Approximate values from a learned model (not simulated directly).

ML-r2SCAN+rVV10 gives monoclinic P9K16O5 (No. 4) a hole effective mass of 7.1 m_0. ML-r2SCAN predicts that orthorhombic Bi4SnPr2 (No. 71) has an E_form of -0.60 eV atom⁻¹. ML-r2SCAN with HSE06 band edges gives the CuAl/InAlP2(001) metal-semiconductor junction (remark: this method failed a lab check) a Schottky barrier to the conduction band of 1.05 eV. ML-r2SCAN+rVV10 gives amorphous Pt60H40 at 2.086 g/cm³ (remark: a learned potential made the glass) a Young's modulus of 104 GPa. ML-r2SCAN with HSE06 band edges gives Mg2Er on Si(001) (remark: this method failed a lab check; 4f levels left out) a Schottky barrier to the conduction band of 0.11 eV. ML-r2SCAN predicts that hexagonal Y2OTe2 (No. 194) has a hole effective mass of 0.49 m_0. ML-HSE06 predicts that Cu2CrO5 (C2/c) has a predicted bandgap energy of 2.42 eV. ML-r2SCAN with hybrid band edges gives amorphous Lu0.6B0.4O1.5 on 4H-SiC (remark: a learned potential made the glass; this method failed a lab check) an electron barrier height of 1.09 eV. ML-r2SCAN gives the (131) facet of orthorhombic LiAuSe (No. 63) an ionisation energy of 5.23 eV. ML-r2SCAN+rVV10 gives triclinic C18H15BrNO3Na (No. 2) an electron band mass of 7.8 m_0. ML-r2SCAN with HSE06's shift predicts that a-Sn18.2Al14.5Zn4.5O62.8 (remark: a learned potential made the glass; this method failed a lab check) has a predicted optical gap E_opt from Tauc extrapolation of 2.92 eV. ML-r2SCAN gives NaSm2IrO6 (P21/c) an E_form of -2.49 eV atom⁻¹. ML-HSE06 predicts that a Ru_Mg center in cubic ordered Mg0.75Zn0.25S (No. 215) (remark: further charges may be stable) has a (+1/0) defect level above the top of the valence band of 1.56 eV. ML-r2SCAN with HSE06 band edges gives a Fe_Ga center in rhombohedral GaFeMgO4 (No. 160) (defect formation energy minimized over growth conditions) (remark: further charges may be stable) an E_form (EF at midgap) of 0.18 eV. ML-HSE06 predicts that the (101) facet of tetragonal ordered In0.75Al0.25As (No. 121) (from the bulk band edges) has an ionisation energy of 5.18 eV. ML-r2SCAN+rVV10 gives PH7ClF3 (P1) (remark: without LO-TO splitting) a highest optical phonon frequency at Γ of 2951 1/cm. ML-r2SCAN+rVV10 predicts that rhombohedral ZnCuBa2 (No. 160) has a plasma frequency ωp of 3.11 eV. ML-r2SCAN+rVV10 gives orthorhombic BaPdS2(110) on top of monoclinic V2O5(001) (remark: this method failed a lab check) a work of separation W_sep of 0.75 J m-2. ML-r2SCAN+rVV10 gives the (001) facet of monoclinic InK5Se4 (No. 11) an ionisation energy of 3.63 eV. ML-r2SCAN+rVV10 predicts that trigonal InMnTlBr6 (No. 149) has a hole effective mass of 1.29 m_0. ML-r2SCAN+rVV10 predicts that C15H17ClN2O (P-1) has a predicted bandgap energy of 3.09 eV. ML-r2SCAN+rVV10 predicts that triclinic Pd4K8ICl3F12 (No. 2) has a hole effective mass of 10.6 m_0. ML-r2SCAN predicts that a-Y28.9Hf10.2O55.5N5.5 (remark: a learned potential made the glass) has a static relative permittivity of 19.6. ML-r2SCAN predicts that tetragonal Pd2CaSiP (No. 107) has an E_form of -0.91 eV atom⁻¹.